# Output of a DFT surrogate for real and hypothetical materials

Ca2Ge3B4Te4O9 [P-1] / ML-r2SCAN / highest polar longitudinal frequency 1579 cm-1
BiBr$_3$ (bismuth(III) bromide) [P$\bar{3}$1m, no. 162] / ML-r2SCAN+rVV10 and r2SCAN / highest polar longitudinal frequency 178 cm-1
Sr2Zr3O8 [C2/m] / ML-r2SCAN / highest polar longitudinal frequency 671 cm-1
PdO$_2$ (palladium(IV) oxide) [Pa$\bar{3}$, no. 205] / ML-r2SCAN / highest polar longitudinal frequency 635 cm-1
Cr$_2$Al$_2$Sr$_2$P$_2$O$_{11}$ [C2/m, no. 12] / ML-r2SCAN / highest polar longitudinal frequency 1174 cm-1
Zn2FeRuO6 [R3] / ML-r2SCAN+U and HSE06 / highest polar longitudinal frequency 714 cm-1
ordered Mo$_{0.6}$W$_{0.4}$S$_2$ [C2/c, no. 15] / ML-r2SCAN and r2SCAN+rVV10 / highest polar longitudinal frequency 474 cm-1
MgMnF4 [P21/c] / ML-r2SCAN+U and HSE06 / highest polar longitudinal frequency 584 cm-1
CaGe2B2O8 [P-1] / ML-r2SCAN / highest polar longitudinal frequency 1189 cm-1
Ga$_3$O$_4$ [C2/c, no. 15] / ML-r2SCAN / highest polar longitudinal frequency 770 cm-1
Bi$_2$Ca$_2$Sr$_2$Se [I4/mmm, no. 139] / ML-r2SCAN+rVV10 and r2SCAN / highest polar longitudinal frequency 282 cm-1
In$_2$TeS$_2$ [Cmc2$_1$, no. 36] / ML-r2SCAN / highest polar longitudinal frequency 339 cm-1
NiN$_2$O$_2$F$_4$ [C2/m, no. 12] / ML-r2SCAN / highest polar longitudinal frequency 1908 cm-1
HoNaCl$_4$ [P$\bar{1}$, no. 2] / ML-r2SCAN and r2SCAN+rVV10 / highest polar longitudinal frequency 306 cm-1
CoGaPO$_4$ [P2$_1$/c, no. 14] / ML-r2SCAN+U and HSE06 / highest polar longitudinal frequency 1155 cm-1
ordered ThSe$_{0.5}$S$_{1.5}$ [P$\bar{3}$m1, no. 164] / ML-r2SCAN+rVV10 and r2SCAN / highest polar longitudinal frequency 325 cm-1
FrSiS$_3$ [Cc, no. 9] / ML-r2SCAN+rVV10 and r2SCAN / highest polar longitudinal frequency 621 cm-1
Sr2ZrSbAsSe7 [P-1] / ML-r2SCAN+rVV10 and r2SCAN / highest polar longitudinal frequency 262 cm-1
Ba5Ga2Se8 [Cmce] / ML-r2SCAN+rVV10 and r2SCAN / highest polar longitudinal frequency 278 cm-1
Hg$_2$SrSe$_2$S [Cmc2$_1$, no. 36] / ML-r2SCAN+rVV10 and r2SCAN / highest polar longitudinal frequency 308 cm-1
Ba2La2Sn3PdS13 [P1] / ML-r2SCAN and r2SCAN+rVV10 / highest polar longitudinal frequency 405 cm-1
AuK$_5$O$_2$Se [P4/mmm, no. 123] / ML-r2SCAN+rVV10 and HSE06 / highest polar longitudinal frequency 594 cm-1
Ca(AsF$_6$)$_2$ (calcium hexafluoroarsenate) [P$\bar{4}$m2, no. 115] / ML-r2SCAN and r2SCAN+rVV10 / highest polar longitudinal frequency 782 cm-1
Ca$_3$Ba$_2$H$_5$O$_5$F$_5$ [P$\bar{1}$, no. 2] / ML-r2SCAN / highest polar longitudinal frequency 3768 cm-1
Sr4Ca2Ru3F24 [R-3] / ML-r2SCAN and HSE06 / highest polar longitudinal frequency 640 cm-1
FeTi$_4$As$_6$O$_{24}$ [Pmn2$_1$, no. 31] / ML-r2SCAN+U and HSE06 / highest polar longitudinal frequency 1008 cm-1
CdVO3 [Pnma] / ML-r2SCAN+U and HSE06 / highest polar longitudinal frequency 915 cm-1
PbGeS$_2$ [R3m, no. 160] / ML-r2SCAN and r2SCAN+rVV10 / highest polar longitudinal frequency 311 cm-1
Y2MgGeO6 [R-3] / ML-r2SCAN / highest polar longitudinal frequency 735 cm-1
ZrCaGe$_2$O$_7$ [C2, no. 5] / ML-r2SCAN / highest polar longitudinal frequency 926 cm-1
CoKO$_2$ [P4/nmm, no. 129] / ML-r2SCAN+U and HSE06 / highest polar longitudinal frequency 781 cm-1
Ba3MoO5Cl2 [Cmcm] / ML-r2SCAN / highest polar longitudinal frequency 900 cm-1